crystal & symmetry & case & theory & remark & result \\
\hline
HgZnSe2 & R3m & - & ML-r²SCAN+rVV10 & - & hole mass 0.56 m_e \\
CaSc2Rh & Pnma & - & ML-r2SCAN & - & resistivity at 300 K 101 μΩ cm \\
zinc zirconium magnesium oxide glass (Zn$_{0.64}$Zr$_{0.19}$Mg$_{0.17}$O$_{1.19}$) & - & - & ML-r2SCAN & a learned potential made the glass & static dielectric constant 14.8 \\
Al$_{32.9}$Sr$_{11.5}$O$_{45}$N$_{10.6}$ glass & - & - & ML-r2SCAN & a learned potential made the glass & estimated gap with tail states 2.96 eV \\
C-Si-W glass (26 at.% Si and 11 at.% W, balance C, ρ = 2.921 g/cm³) & - & - & ML-r²SCAN+rVV10 & a learned potential made the glass & formation energy 0.42 eV/atom \\
P4$_{2}$/mnm TaO$_{2}$ (100) on P2$_{1}$/m ZrS$_{3}$ (001) & - & - & ML-r²SCAN+rVV10 & this method failed a lab check & work of separation 0.29 J/m² \\
ordered CdS$_{0.5}$Se$_{0.5}$ & P3m1, #156 & point defect F$_\text{S}$, defect formation energy minimized over growth conditions & ML-r²SCAN+rVV10 with HSE06 band edges & further charges may be stable & formation energy with Fermi level in mid gap 0.59 eV \\
interface of Ge with Si$_{0.75}$Ge$_{0.125}$Sn$_{0.125}$ on Si(110) & - & - & ML-HSE06 + SOC & this method failed a lab check & hole barrier from the first layer into the second 0.45 eV \\